CaPu2F7 (R-3m, No. 166) | ML-r²SCAN+U | plasma frequency: 0.39 eV